{"formula": "monoclinic Sm2O2(TeO3)", "sg": "P21/c", "case": "single Sm ↔ Te site swap, charge: 0", "xc": "ML-r2SCAN+U", "energy to exchange two nearby atoms [eV]": 2.49}
{"formula": "YCoF7", "sg": "P21/c", "case": "Co and Y on each other's sites, charge: 0", "xc": "ML-r2SCAN+U", "energy to exchange two nearby atoms [eV]": 3.16}